These calculated values have been blurred a little, so none is exact

According to approximate hybrid DFT (HSE06), Hᵢ diffusion in θ-aluminum oxide (q = -1) has a migration barrier along [0 1 0] of 0.95 eV.
According to approximate DFT (r2SCAN), Znᵢ diffusion in bulk 2H-tungsten diselenide (q = +2) has a barrier to migration along the (0 0 1) plane of 0.55 eV.
At the approximate DFT (r2SCAN) level, diffusion of the Ru_Au-V_Au complex in fcc gold shows a 3D migration energy barrier E_m of 0.96 eV.
According to approximate DFT (r2SCAN), Brᵢ diffusion in zinc-blende gallium antimonide (q = -1) (remark: In r2SCAN, at the highest saddle, a mostly filled level lies 0.26 eV above the host's conduction edge, so with that method's gap the defect may not hold this charge there) has a 3D migration energy barrier E_m of 1.12 eV.
At the approximate hybrid DFT (HSE06) level, Brᵢ diffusion in zinc-blende aluminum arsenide (q = +1) shows a 3D migration energy barrier E_m of 1.22 eV.
At the approximate DFT (r2SCAN) level, Cl migration by the interstitial mechanism in ZrSiO4 (space group I41/amd) (zircon-type, charge +1) shows a migration barrier along [0 0 1] of 0.3 eV.
At the approximate DFT (r2SCAN) level, Feᵢ diffusion in rhombohedral lithium tantalate (q = +3, unpaired electrons: 5) (remark: If the spin changes on the way, to 3 unpaired electrons, the barrier in r2SCAN could be as low as 2.51 eV) shows a 3D migration energy barrier E_m of 2.02 eV.
At the approximate DFT (r2SCAN) level, Caᵢ diffusion in bixbyite scandia (q = +2) shows a 3D migration energy barrier E_m of 2.11 eV.
At the approximate DFT (r2SCAN) level, As migration by the interstitial mechanism in In2O3 (space group Ia-3) (bixbyite, charge +3) shows a 3D migration energy barrier E_m of 1.64 eV.
According to approximate DFT (r2SCAN), Al migration by the interstitial mechanism in SiO2 (space group P3221) (α-quartz, charge +3) has a migration barrier along [0 0 1] of 0.22 eV.
At the approximate DFT (r2SCAN) level, Arᵢ diffusion in rock-salt magnesium oxide (q = 0) shows a 3D migration energy barrier E_m of 0.17 eV.
According to approximate DFT (r2SCAN), Heᵢ diffusion in fluorite-type calcium fluoride (q = 0) has a 3D migration energy barrier E_m of 1.49 eV.